Estimated by a model fitted to DFT

formula, symmetry, case, method, remark, result
zircon (ZrSiO4), -, Sr atom occupying a Si site paired with a vacant Zr site, ML-estimated HSE06, shallow levels aren't counted, transition level above valence band (-5/-6) 3.77 eV
MgO, Fm-3m, C_O-Co_i pair, estimated HSE06, -, neutral binding energy 4.14 eV
Sc2O3, Ia-3, "interstitial germanium diffusion, bixbyite, charge +4", ML-predicted r2SCAN, -, diffusion barrier 2.05 eV
4H-SiC, -, Pt substituting for Si beside Pd on the C site, ML-HSE06, -, binding energy for Pd_C(0) + Pt_Si(-1) → Pd_C–Pt_Si(-1) 1.88 eV
CdTe, -, "diffusing P interstitials with charge -1, zinc-blende", ML-estimated HSE06, -, diffusion barrier 0.77 eV
theta-Al2O3, -, substitutional In on the Al site and N occupying one O site side by side, ML-estimated HSE06, -, pair binding energy at total charge +2 -0.06 eV
2H-WS2, P63/mmc, Mn atom at an interstitial site paired with a Mn atom at an interstitial site, surrogate HSE06, -, E_B (neutral) 0.85 eV
monoclinic ZrO2, -, Al on Zr's site next to Ga on O's site, ML-estimated HSE06, -, binding energy (positive if they attract) (Al_Zr(0) + Ga_O(+5) → Al_Zr–Ga_O(+5)) 1.97 eV
B4 ZnO, -, Li_Zn-Lu_Zn complex, surrogate HSE06, -, defect-pair binding energy for Li_Zn(-1) + Lu_Zn(+1) → Li_Zn–Lu_Zn(0) 0.6 eV
sinoite (Si2N2O), -, Cu on Si's site next to interstitial H, ML-HSE06, shallow levels aren't counted, +1/0 thermodynamic level (from VBM) 0.21 eV
α-GaN, -, Lu on the Ga site next to a N atom at an interstitial site, estimated HSE06, -, binding energy of the +3 complex 0.21 eV
TiO2, I41/amd, "As(O) diffusing via V(O), q = +1, anatase", surrogate r2SCAN, -, hopping barrier for long-range diffusion 2.22 eV